Approximate values from a learned model for materials that may not exist

With ML-r2SCAN with HSE06 band edges, we obtain for the AlSb(001)/TiCr2 interface (remark: this method failed a lab check) an electron barrier of 1.01 eV.
With ML-r2SCAN with HSE06 band edges, we obtain for the AlP(001)/PdSn4 interface (remark: this method failed a lab check) an electron barrier of 0.73 eV.
Calculations on the AlGaAs2(001)/Ta2C interface with ML-r2SCAN with HSE06 band edges (remark: this method failed a lab check) yield an electron barrier of 0.75 eV.
With ML-r2SCAN with HSE06 band edges, we obtain for the ZnO(0001)/NbRh interface (remark: this method failed a lab check) an electron barrier of -0.55 eV.
Calculations on the InP(100)/Ti2Ga3 interface with ML-r2SCAN with HSE06 band edges (remark: this method failed a lab check) yield an electron barrier of 0.32 eV.
With ML-r2SCAN with HSE06 band edges, we obtain for TiAl3 on 6H-SiC(0001) (remark: this method failed a lab check) an electron barrier of 0.95 eV.
With ML-r2SCAN with HSE06 band edges, we obtain for the 4H-SiC(000-1)/Er3Si5 interface (remark: this method failed a lab check; 4f levels left out) an electron barrier of 2.02 eV.
With ML-r2SCAN with HSE06 band edges, we obtain for Mo on AlN(000-1) (remark: this method failed a lab check) an electron barrier of 2.49 eV.
Calculations on the Ge(110)/Co interface with ML-r2SCAN with HSE06 band edges (remark: this method failed a lab check) yield an electron barrier of 0.55 eV.
With ML-r2SCAN with HSE06 band edges, we obtain for the InGaP2(001)/Pt3In interface (remark: this method failed a lab check) an electron barrier of 0.92 eV.
Calculations on the 4H-SiC(000-1)/YGa2 interface with ML-r2SCAN with HSE06 band edges (remark: this method failed a lab check) yield an electron barrier of 2.03 eV.
Calculations on the Ga2AsSb(001)/Nb3Sb interface with ML-r2SCAN with HSE06 band edges (remark: this method failed a lab check) yield an electron barrier of 0.17 eV.